Approximate values: calculated results with some random noise added.

Approximate r2SCAN | a Σ19(116) grain boundary in Cu, second form, with C in hole 3 and C for its roomy atom and its tight atom taken out | segregation energy per defect | about -1.2 eV
[approximate HSE06] The metastable transition level below conduction band (-1/-2) for the (F_O + Si_Sc) complex in C-type scandia is -0.12 eV.
Q: What is the approximate r2SCAN partition energy (inside Al0.5Ga0.5As less inside GaAs) for an interstitial hydrogen atom at the interface of Al0.5Ga0.5As grown on (001)-oriented GaAs (1.56×10¹⁴ cm⁻²)? A: -0.13 eV.
With the approximate HSE06 functional, the transition level above valence band (0/-1) for the (C_O + N_O) complex in ferroelectric orthorhombic hafnia works out to about 4.06 eV.
The value we adopt for the approximate r2SCAN migration barrier (in all three dimensions) of B_i diffusion in rock-salt zirconium nitride (Fm-3m, cubic) is about 2.67 eV.
The approximate HSE06 data give the transition level above valence band (+3/+1) for Ge on Si's site next to a vacancy of N in beta-Si3N4 (P63/m) as about 0.42 eV.
The approximate PBE0 result for the metastable transition level above valence band (+6/+5) of C_O in monoclinic zirconium dioxide (P21/c, monoclinic) (remark: C_O(+6) may not be converged) is 3.71 eV.
According to approximate PBE0, the binding energy (positive if they attract) (P_Si(+1) + Si_Hf(-1) → P_Si–Si_Hf(0)) for the (P_Si + Si_Hf) complex in zircon-type hafnium silicate equals 0.95 eV.
Modelling the (Zn_Ga + Zn_Ga) complex in zinc-blende gallium arsenide with approximate r2SCAN, one finds that the lowest energy found relative to the nearest pair (charge -2, 5.67 Å apart) is about 0.1 eV.
Here the migration barrier (in all three dimensions) for Cu_i diffusion in garnet YAG (Ia-3d, cubic, charge state +1) is given by approximate HSE06 as about 0.58 eV.
The approximate r2SCAN (VASP, relaxed) value of the segregation energy from the bulk for the selenium interstitial at site 2 (2 Ti and 6 Si neighbours) in an amorphous Ti0.50Si0.50 contact layer on silicon (sample 1) is about -1.73 eV.
Turning to the Sc-for-Al or Sc-for-Ga substitution at the heterointerface of AlAs on (001)-oriented GaAs (1.56×10¹⁴ cm⁻²), the approximate HSE06 segregation energy (from the interior of AlAs) amounts to 0.0 eV.
We consider the (K_Sn + H_i) complex in romarchite (tin monoxide), for which the approximate HSE06 binding energy (positive if they attract) (between neutral defects) is about 1.20 eV.
Entry for P in place of As at the interface of Al0.25Ga0.75As on GaAs(001) (0.78×10¹⁴ per cm²): approximate r2SCAN segregation energy (from the interior of GaAs) = about 0.04 eV.
We consider Cu (interstitial) at the boundary between the GaP layer and the underlying Si(001) (1.69×10¹⁴ cm⁻²), for which the approximate r2SCAN energy relative to the main interface site (as an interstitial, in the interior of Si) is 0.01 eV.
We consider Ru_i diffusion in polar orthorhombic hafnia (Pca21, orthorhombic, charge state +1, unpaired electrons: 1), for which the approximate r2SCAN upper bound on the migration barrier (within the (0 1 0) plane) is about 2.79 eV.
